A fitted model's guesses for known or invented materials:

ML-HSE06 gives Fe on Ga's site in Ba2YGaTe5 (Cmc21) (remark: further charges may be stable) a transition level ε(0/-) measured from the VBM of 0.52 eV.
ML-HSE06 + SOC gives an In<sub>0.375</sub>Ga<sub>0.625</sub>Sb/AlAs<sub>0.3125</sub>Sb<sub>0.6875</sub> heterostructure on a (001) In<sub>0.4375</sub>Al<sub>0.5625</sub>Sb substrate (remark: this method failed a lab check) a conduction band offset ΔE<sub>c</sub> (positive if lower in In<sub>0.375</sub>Ga<sub>0.625</sub>Sb) of 0.43 eV.
ML-r2SCAN+rVV10 with HSE06 band edges predicts that AuCu3-type TmIn<sub>3</sub>(100) on top of monoclinic Ga<sub>2</sub>O<sub>3</sub>(100) (remark: this method failed a lab check; 4f levels left out) has a Schottky barrier height for electrons of -0.03 eV.
ML-r2SCAN+rVV10 gives Sr<sub>4</sub>Te<sub>2</sub>SeS (P2/m, no. 10) a CBM effective mass of 0.40 m0.